Estimates, from a fitted model

For each compound: ML-estimated electrical resistivity [μΩ cm]; ML-estimated formation enthalpy [eV atom⁻¹]; ML-estimated volume per atom [Å³]; ML-estimated melting point T_m [K]
LaCoGa, 140, -0.47, 20.5, 1221
Re3Sn7, 78, 0.04, 20.8, 1414
Sr4Ge20Ag3, 120, -0.26, 22.3, 910
K2RbSi17, 80, -0.08, 20.5, 1222
I4/mmm Ni2HgSe2, 80, -0.26, 18.95, 995
Gd3Pd, 180, -0.49, 28.2, 1256
CeCrSi4, 110, -0.49, 16.43, 1604
Pt3C, 59, 0.12, 13.25, 1492
TbAuSb, 90, -0.9, 23.7, 1682
N4ReNi3, 48, 0.00, 10.24, 1562
orthorhombic PrNiTe3 (Pnma), 170, -0.9, 25.9, 1395
Nb0.4545Zr0.4545B2, 10, -0.9, 9.44, 3316
Nb0.96Ta0.04Si2, 50, -0.55, 14.55, 2223
Hf0.3Zr0.7, 44, -0.06, 23.0, 1983
orthorhombic ReSb3 (Pnma), 160, -0.03, 23.5, 1411
YRh2As2, 58, -1.0, 17.13, 1781